# A fitted model's guesses (not simulated directly)

formula  symmetry  system  theory  diffusion barrier [eV]
RuTiO4  I41/a  Ru migration by the vacancy mechanism, charge: 2, path: the easiest  ML-HSE06 on a learned potential's paths  2.70
MnZn2P2  P-4m2  P migration by the vacancy mechanism, charge: -3, path: the easiest  ML-r2SCAN+rVV10 on a learned potential's paths  0.99
GeSiTe3  P-3  tellurium diffusion via vacancies, path: the easiest  ML-HSE06 on a learned potential's paths  0.90
CrO2Sr  P4/mmm  Cr_i diffusion, ion charge: 3, path: the easiest  ML-r2SCAN+U on a learned potential's paths  1.32
PbPu3Tl5  Cmmm  thallium diffusion via vacancies, path: the easiest  ML-r2SCAN on a learned potential's paths  0.39
S3SbSc  Pnma  sulfur diffusion via vacancies, ion charge: -2, path: the easiest  ML-r2SCAN+rVV10 on a learned potential's paths  0.85
Lu2Mg3O6  C2/m  oxygen diffusion via vacancies, ion charge: -2, path: the easiest  ML-r2SCAN on a learned potential's paths  1.15
Bi2Cu4O  Amm2  oxygen diffusion via vacancies, ion charge: -2, path: the easiest  ML-r2SCAN+U on a learned potential's paths  1.09
AgGaSe3Zn  Cm  Ag_i diffusion, ion charge: 1, path: the easiest  ML-r2SCAN+rVV10 on a learned potential's paths  0.07
Li7Mn9O32Rh7  P1  manganese diffusion via vacancies, ion charge: 2, path: the easiest  ML-HSE06 on a learned potential's paths  1.98
Sc2Cu9BPd9  P-3  Cu migration by the vacancy mechanism, path: the easiest  ML-r2SCAN on a learned potential's paths  0.76
CaInMg  Pnma  In_i diffusion, path: the easiest  ML-r2SCAN on a learned potential's paths  0.47